{"compound": "KSiF5", "space_group": "Imm2, orthorhombic", "method": "ML-r2SCAN", "average electron effective mass [mₑ]": 0.6}